Surrogate-model predictions

compound, functional, remark, ideal work of separation [J/m2]
Mo₂GaC (0001) on InF₃ (10-14), estimated r2SCAN+rVV10, this method failed a lab check: work of separation, 2.2